Surrogate-model predictions

Q: What does surrogate HSE06 hybrid DFT give for the complex formed by substitutional Na on the Hf site and substitutional Sn on the Hf site in baddeleyite-type hafnia?
A: The binding energy of the complex for Fermi level at the host's own trapped hole's level (positive means attraction) is 0.11 eV.